ML estimates for materials that may not exist (not first-principles results)

[ML-r2SCAN meta-GGA] trigonal BaMg5As4 (10-12) surface (P-3m1, no. 164): average surface stress (fxx + fyy)/2 (positive in tension) = 0.16 N/m
[ML-r2SCAN meta-GGA] rhombohedral La3ScSe6 (3-1-21) surface (R-3, no. 148): average surface stress (fxx + fyy)/2 (positive in tension) = 0.42 N/m
[ML-r2SCAN meta-GGA] K3AuSb4 (Pmmn), (100) surface: average surface stress (fxx + fyy)/2 (positive in tension) = 0.08 N/m
[ML-r2SCAN meta-GGA] monoclinic Al2V4O13 (001) surface (C2/m, no. 12): average surface stress (fxx + fyy)/2 (positive in tension) = 1.48 N/m
[ML-r²SCAN+rVV10] cubic RbH (110) surface (Fm-3m, no. 225): average surface stress (fxx + fyy)/2 (positive in tension) = 0.08 N/m
[ML-r2SCAN meta-GGA] cubic DyScGa2Si2 (100) surface (P-43n, no. 218): average surface stress (fxx + fyy)/2 (positive in tension) = 1.51 N/m
[ML-r2SCAN meta-GGA] trigonal GeRu2O6 (11-21) surface (P-31m, no. 162): average surface stress (fxx + fyy)/2 (positive in tension) = 0.90 N/m
[ML-r2SCAN meta-GGA] trigonal YTaPbB3 (0001) surface (P-3m1, no. 164): average surface stress (fxx + fyy)/2 (positive in tension) = 0.83 N/m
[ML-r2SCAN meta-GGA] tetragonal Sr2CuFeO3S (001) surface (P4/nmm, no. 129): average surface stress (fxx + fyy)/2 (positive in tension) = 0.07 N/m
[ML-r2SCAN meta-GGA] orthorhombic Ac4Sc2O3S6 (110) surface (Iba2, no. 45): average surface stress (fxx + fyy)/2 (positive in tension) = 0.58 N/m
[ML-r²SCAN+rVV10] tetragonal TlAlTe2 (103) surface (I4/mcm, no. 140): average surface stress (fxx + fyy)/2 (positive in tension) = 0.17 N/m
[ML-r2SCAN meta-GGA] tetragonal LiYO2 (101) surface (I41/amd, no. 141): average surface stress (fxx + fyy)/2 (positive in tension) = 0.21 N/m
[ML-r2SCAN meta-GGA] tetragonal SrFe4Ge2 (001) surface (P42/mnm, no. 136): average surface stress (fxx + fyy)/2 (positive in tension) = 1.09 N/m
[ML-r2SCAN meta-GGA] NiAs (Pmmn), (010) surface: average surface stress (fxx + fyy)/2 (positive in tension) = 1.52 N/m
[ML-r2SCAN meta-GGA] monoclinic Ra2ZnSi2O7 (110) surface (C2/c, no. 15): average surface stress (fxx + fyy)/2 (positive in tension) = 0.30 N/m
[ML-r2SCAN meta-GGA] orthorhombic HfAg3 (010) surface (Pmmn, no. 59): average surface stress (fxx + fyy)/2 (positive in tension) = 1.15 N/m
[ML-r2SCAN meta-GGA] rhombohedral Co3BiBaF2 (0001) surface (R-3m, no. 166): average surface stress (fxx + fyy)/2 (positive in tension) = 0.46 N/m
[ML-r2SCAN meta-GGA] triclinic SrCu2BiF8 (12-2) surface (P-1, no. 2): average surface stress (fxx + fyy)/2 (positive in tension) = 0.51 N/m
[ML-r2SCAN meta-GGA] orthorhombic Ni3ZnGa2 (100) surface (Pnma, no. 62): average surface stress (fxx + fyy)/2 (positive in tension) = 2.35 N/m
[ML-r2SCAN meta-GGA] hexagonal YF3 (10-11) surface (P63/mmc, no. 194): average surface stress (fxx + fyy)/2 (positive in tension) = 1.67 N/m
[ML-r2SCAN meta-GGA] hexagonal Sr4Ge2Mo3O15 (11-20) surface (P63mc, no. 186): average surface stress (fxx + fyy)/2 (positive in tension) = 0.22 N/m
[ML-r²SCAN+rVV10] rhombohedral Si3GeTe4 (11-20) surface (R3m, no. 160): average surface stress (fxx + fyy)/2 (positive in tension) = 0.24 N/m
[ML-r2SCAN meta-GGA] K4PaNb3O12 (P31m), (0001) surface: average surface stress (fxx + fyy)/2 (positive in tension) = -0.52 N/m
[ML-r2SCAN meta-GGA] tetragonal CeY2P6Pd6 (110) surface (I-42d, no. 122): average surface stress (fxx + fyy)/2 (positive in tension) = 1.30 N/m
[ML-r²SCAN+U] Sr2NiMoO6 (I4/m), (110) surface: average surface stress (fxx + fyy)/2 (positive in tension) = 0.29 N/m
[ML-r2SCAN meta-GGA] cubic SrCaMg2 (331) surface (Fm-3m, no. 225): average surface stress (fxx + fyy)/2 (positive in tension) = 0.28 N/m
[ML-r2SCAN meta-GGA] K2UAs2O9 (Pmmn), (103) surface: average surface stress (fxx + fyy)/2 (positive in tension) = 0.24 N/m
[ML-r2SCAN meta-GGA] tetragonal SrCuSi3 (112) surface (I4mm, no. 107): average surface stress (fxx + fyy)/2 (positive in tension) = 1.26 N/m
[ML-r2SCAN meta-GGA] monoclinic Ni3Pt4B2 (001) surface (C2/m, no. 12): average surface stress (fxx + fyy)/2 (positive in tension) = 2.47 N/m
[ML-r2SCAN meta-GGA] antifluorite Be2C (110) surface: average surface stress (fxx + fyy)/2 (positive in tension) = 1.87 N/m
[ML-r2SCAN meta-GGA] cubic SiPt2Ge (110) surface (Fm-3m, no. 225): average surface stress (fxx + fyy)/2 (positive in tension) = 2.84 N/m
[ML-r2SCAN meta-GGA] Mg2PdAs (P4/mmm), (001) surface: average surface stress (fxx + fyy)/2 (positive in tension) = 0.82 N/m